Crystal  Theory  Remark  Predicted band gap energy by the Tauc method [eV]
amorphous Nb<sub>15.4</sub>W<sub>10.9</sub>Sr<sub>2.3</sub>O<sub>67.1</sub>N<sub>4.3</sub>  ML-r2SCAN with HSE06's shift  a learned potential made the glass; this method failed a lab check  3.84
amorphous Al39Sc25Hf22Si14 oxynitride with 55% N  ML-r2SCAN with HSE06's shift  a learned potential made the glass; this method failed a lab check  3.82
amorphous Ge-Y-Te-O (cation ratio Ge:Y:Te = 38:34:28)  ML-r2SCAN with HSE06's shift  a learned potential made the glass; this method failed a lab check  4.22
amorphous Si76Ba19Al5 oxynitride with 12% N  ML-r2SCAN with HSE06's shift  a learned potential made the glass; this method failed a lab check  5.75
amorphous silicon-tellurium-selenium (24 at.% Si, 31 at.% Te and 45 at.% Se)  ML-r2SCAN with HSE06's shift  a learned potential made the glass; this method failed a lab check  1.30
amorphous Ta81La13Al6 oxide  ML-r2SCAN with HSE06's shift  a learned potential made the glass; this method failed a lab check  4.76
amorphous Sr-doped Al<sub>2</sub>O<sub>3</sub> (24 cation % Sr)  ML-r2SCAN with HSE06's shift  a learned potential made the glass; this method failed a lab check  5.36
amorphous (Zr<sub>0.55</sub>Si<sub>0.45</sub>)O<sub>2</sub>  ML-r2SCAN with HSE06's shift  a learned potential made the glass; this method failed a lab check  5.48